ML-r²SCAN gives the Ga-Rh compound Ga13Rh3 (space group I422, tetragonal) a permittivity at 633 nm (ε2) of 35.0.

ML-r²SCAN predicts that yttrium palladium copper boride (Y2Pd4CuB3) (space group P-4m2, tetragonal) has a permittivity at 633 nm (ε2) of 12.8.